Estimates for ideal, clean interfaces

- MoB(001) [I41/amd] on Ni3N(0001) [P6322]: surrogate r2SCAN+rVV10 W_sep 5.4 J/m²
- YMg(100) [Pm-3m] on BaO(100) [Fm-3m]: surrogate r2SCAN+rVV10 (remark: this method failed a lab check: work of separation) W_sep 1.8 J/m²
- Ta3B2(110) [P4/mbm] on PdSi(101) [Pnma]: surrogate r2SCAN+rVV10 W_sep 4.4 J/m²
- P4/mmm TiAl(101) on Cmcm LaRh(010): surrogate r2SCAN+rVV10 W_sep 2.2 J/m²
- P63/mmc Ti2GaN(0001) on Pm-3m LaAlO3(110): surrogate r2SCAN+rVV10 (remark: this method failed a lab check: work of separation) W_sep 2.6 J/m²
- PdHg(110) [P4/mmm] on In(101) [I4/mmm]: surrogate r2SCAN+rVV10 W_sep 1.8 J/m²
- ZrTe3(001) [P21/m] on HfO2(111) [P21/c]: surrogate r2SCAN+rVV10 (remark: this method failed a lab check: work of separation) W_sep 0.4 J/m²
- P3221 CaIr2P2(0001) on Fm-3m Na2O(111): surrogate r2SCAN+rVV10 W_sep 0.7 J/m²
- BiInO3(010) [Pna21] on CaZrO3(010) [Pnma]: surrogate r2SCAN+rVV10 W_sep 1.3 J/m²
- TiTe2(0001) [P-3m1] on Ti2AlN(0001) [P63/mmc]: surrogate r2SCAN+rVV10 W_sep 2.2 J/m²
- RuAl(110)/PbO(001) stack: surrogate r2SCAN+rVV10 (remark: this method failed a lab check: a work of adhesion's change between two substrates) W_sep 1 J/m²
- SiTe2(0001) [P-3m1] on TiS3(10-1) [P21/m]: surrogate r2SCAN+rVV10 (remark: this method failed a lab check: work of separation) W_sep 0.3 J/m²
- TiAl(101)/Ni2B(101) stack: surrogate r2SCAN+rVV10 (remark: this method has passed no lab check, and failed one on pairs that react) W_sep 4.5 J/m²
- Al(110) [Fm-3m] on PbTiO3(210) [P4mm]: surrogate r2SCAN+rVV10 (remark: this method failed a lab check: work of separation) W_sep 1.5 J/m²
- Ga2AsP(001) [P-4m2] [zincblende (100)] on LiCl(100) [Fm-3m]: surrogate r2SCAN+rVV10 W_sep 0.2 J/m²
- TaSe3(10-1) [P21/m] on Ni(111) [Fm-3m]: surrogate r2SCAN+rVV10 W_sep 1.3 J/m²
- CuBr(110) [F-43m] on CdF2(110) [Fm-3m]: surrogate r2SCAN+rVV10 W_sep 0.6 J/m²
- V5Si3(110) [I4/mcm] on Nb(111) [Im-3m]: surrogate r2SCAN+rVV10 W_sep 4.5 J/m²
- ScRh3(111) [Pm-3m] on ZrO2(111) [Fm-3m]: surrogate r2SCAN+rVV10 (remark: this method failed a lab check: work of separation) W_sep 1.6 J/m²
- TaO2(110) [P42/mnm] on Cs2TeCl6(110) [Fm-3m]: surrogate r2SCAN+rVV10 (remark: this method failed a lab check: work of separation) W_sep 0.6 J/m²
- SrHg(111) [Pm-3m] on Pd(110) [Fm-3m]: surrogate r2SCAN+rVV10 W_sep 2.9 J/m²
- FeNi3(110) [Pm-3m] on CaSnO3(0001) [R-3]: surrogate r2SCAN+rVV10 (remark: this method failed a lab check: work of separation) W_sep 1 J/m²
- TiSi2(001) [Fddd] on VNi3(101) [I4/mmm]: surrogate r2SCAN+rVV10 W_sep 4.7 J/m²
- ZnO(11-20) [P63mc] on InGa3N4(010) [Cm] [wurtzite (11-20)]: surrogate r2SCAN+rVV10 W_sep 3.2 J/m²
- NiS(02-21) [R3m] on Ca3AsN(100) [Pnma]: surrogate r2SCAN+rVV10 (remark: this method failed a lab check: work of separation) W_sep 1.2 J/m²
- NbB(010) [Cmcm] on Ni2Ge(100) [Pnma]: surrogate r2SCAN+rVV10 W_sep 4.1 J/m²
- Pm-3m NiAl(110) on Fm-3m TbTe(100): surrogate r2SCAN+rVV10 W_sep 1.3 J/m²
- Pm-3m LaMg(110) on Pm-3m SrTiO3(100): surrogate r2SCAN+rVV10 (remark: this method failed a lab check: work of separation) W_sep 2.2 J/m²
- YMg(111) [Pm-3m] on RuTe2(100) [Pa-3]: surrogate r2SCAN+rVV10 (remark: this method failed a lab check: work of separation) W_sep 2.6 J/m²
- Pt2Si(101) [I4/mmm] on LaH2(111) [Fm-3m]: surrogate r2SCAN+rVV10 W_sep 3.3 J/m²
- P42/mnm MoO2(100) on Fm-3m CoSi2(110): surrogate r2SCAN+rVV10 W_sep 1.9 J/m²
- Pnma Ru2Si(100) on P6/mmm ThNi2(10-10): surrogate r2SCAN+rVV10 W_sep 5.6 J/m²